compound & space group & system & method & formation energy E$_f$ [eV] \\
\hline
rhombohedral CaCdHf$_2$O$_6$ & R3 & neutral vacant O site, O-rich growth conditions & ML-DFT (r2SCAN) & 5.41 \\
orthorhombic Sc$_6$AlGaO$_6$ & Fmmm & neutral vacant O site, O-rich growth conditions & ML-DFT (r2SCAN) & 6.28 \\
monoclinic Y$_2$Co$_2$Cu & C2/c & neutral vacant Y site, Y-rich growth conditions & ML-DFT (r2SCAN) & 2.51 \\
monoclinic KLiPbO$_3$ & P2$_1$/m & neutral vacant O site, O-rich growth conditions & ML-r2SCAN+U & 1.92 \\
orthorhombic VRhP & Pnma & neutral vacant vanadium site, V-rich growth conditions & ML-DFT (r2SCAN) & 1.76 \\
orthorhombic Sc$_6$Al$_5$CoB$_5$ & Amm2 & neutral vacant B site, B-rich growth conditions & ML-DFT (r2SCAN) & 2.20 \\
NaZn7Mo8O32 & C2 & neutral O vacancy, O-rich & ML-DFT (r2SCAN) & -0.34 \\
orthorhombic ScCr$_3$C$_4$ & Cmmm & neutral vacant C site, C-rich growth conditions & ML-DFT (r2SCAN) & 0.07 \\
orthorhombic Pa$_3$Rh$_3$Sb$_4$ & Imm2 & neutral vacant Rh site, Rh-rich growth conditions & ML-DFT (r2SCAN) & 1.69 \\
CaVSi2S6 & C2/c & neutral S vacancy, S-rich & ML-r2SCAN+U & 2.95 \\
Ba8Mo8O31(O2) & P1 & neutral O vacancy, O-rich & ML-DFT (r2SCAN) & 0.79 \\
orthorhombic ScInTe$_3$ & Pnnm & neutral vacant Te site, Te-rich growth conditions & ML-HSE06+D3 & 1.69 \\
monoclinic Cr$_3$Bi$_2$Se$_2$ & C2/m & neutral vacant Cr site, Cr-rich growth conditions & ML-DFT (r2SCAN) & 0.28 \\
orthorhombic TaVO$_5$ & Pnma & neutral vacant O site, O-rich growth conditions & ML-DFT (r2SCAN) & 4.53 \\
tetragonal SrPd$_2$AlSn & P4/nmm & neutral vacant Al site, Al-rich growth conditions & ML-DFT (r2SCAN) & 1.61 \\
cubic MoAu$_3$ & Pm$\bar{3}$m & neutral vacant Au site, Au-rich growth conditions & ML-DFT (r2SCAN) & 0.79 \\
Ta8Nb3FeCo27Ni9 & Cm & neutral Co vacancy, Co-rich & ML-DFT (r2SCAN) & 1.27 \\
tetragonal LaNiCuAs$_2$ & I$\bar{4}$m2 & neutral vacant As site, As-rich growth conditions & ML-DFT (r2SCAN) & 1.49 \\
tetragonal Mg$_4$Rh$_3$ & I4/mmm & neutral vacant Rh site, Rh-rich growth conditions & ML-DFT (r2SCAN) & 1.20 \\
monoclinic Ba$_2$ZnGa$_3$ & Cm & neutral vacant Zn site, Zn-rich growth conditions & ML-DFT (r2SCAN) & 0.76 \\
tetragonal Sr$_2$CrNbO$_6$ & I4/m & neutral vacant O site, O-rich growth conditions & ML-DFT (r2SCAN) & 5.89 \\
tetragonal Pd$_2$W(CO)$_8$ & I4/mcm & neutral vacant W site, W-rich growth conditions & ML-DFT (r2SCAN) & 6.62 \\
cubic ScNbFe$_2$ & Fm$\bar{3}$m & neutral vacant Fe site, Fe-rich growth conditions & ML-DFT (r2SCAN) & 0.93 \\
orthorhombic Ti$_2$TaPt$_3$ & Imma & neutral vacant Pt site, Pt-rich growth conditions & ML-DFT (r2SCAN) & 3.18 \\